According to ML-DFT (r2SCAN), monoclinic Ra₂SiO₄ [C2/m, No. 12] has a bulk over shear modulus of 2.59.
According to ML-DFT (r2SCAN), tetragonal TiFe₆Co [I4/mmm, No. 139] has a volume of 12.2 Å³ per atom.
According to ML-DFT (r2SCAN), cubic Sc₁₂Pt₆In [Im-3, No. 204] has a colour CIELAB (L*) of 77.6.
At the ML-DFT (r2SCAN) level, monoclinic Ra₂SiS₈O₂₈ [P2₁/c, No. 14] shows a distance to the next conduction band of 0.46 eV.
At the ML-DFT (r2SCAN) level, trigonal Mg₂Ta₁₂ZnRu₁₅ [P321, No. 150] shows an absorption of a small sphere in water (700 to 1350 nm) of 4.07 μm²/μm³.
At the ML-DFT (r2SCAN) level, monoclinic La₂Co₂Ge₂C [C2/m, No. 12] shows a sunlight absorbed by an opaque piece of 51.0 %.
At the ML-hybrid DFT (HSE06) level, trigonal Sb₂S [P31m, No. 157] shows an estimated band gap with spin-orbit coupling of 0.19 eV.
According to ML-r2SCAN with spin–orbit coupling, tetragonal Li₂U₂SiO₈F₂ [I4₁/amd, No. 141] has a valence spin splitting of 0.00 meV.
According to ML-DFT (r2SCAN), triclinic Mn₂MgAl₆ [P-1, No. 2] has a states at Fermi level with spin-orbit coupling of 0.359 per eV per atom.
According to ML-r2SCAN with spin–orbit coupling, rhombohedral Zn₂AlSbO₆ [R-3, No. 148] has a valence spin splitting of 0.00 meV.
At the ML-DFT (r2SCAN) level, rhombohedral Ca₃Pd₇Se₂ [R-3m, No. 166] shows a volume of 19.2 Å³ per atom.
At the ML-r2SCAN+rVV10 shifted to the HSE06 gap level, P14H19NO [Pc] shows an onset of direct absorption at 10 per μm of 3.98 eV.
At the ML-DFT (r2SCAN) level, tetragonal Sc₂CoRu₅B₂ [P4/mbm, No. 127] shows a rms Fermi velocity of 2.79 ×10⁵ m/s.
According to ML-DFT (r2SCAN), orthorhombic Sr₂HfS₄ [Pbca, No. 61] (for T = 300 K) has a median lifetime (heat carriers) of 9.0 ps.
According to ML-DFT-PBEsol, rhombohedral CaIn₂Au₃ [R32, No. 155] has a states at Fermi level of 0.360 per eV per atom.
At the ML-DFT (r2SCAN) level, Dion–Jacobson RbPb₂Nb₃O₁₀ shows a cohesive energy of 5.83 eV/atom.